Values estimated by a neural network for known or invented materials (not first-principles results)

Formula; Symmetry; System; Functional; Remark; Result
junction between Cd0.25Mg0.75S and Al0.6875Ga0.3125P, coherently strained to (001)-oriented Zn0.8125Cd0.1875Se; -; -; ML-HSE06 with spin–orbit coupling; this method failed a lab check; electron barrier from Cd0.25Mg0.75S into Al0.6875Ga0.3125P -0.24 eV
AgCd3Pd(AsO4)3; C2/c; (110) surface; ML-r2SCAN+rVV10; -; ionisation energy 5.47 eV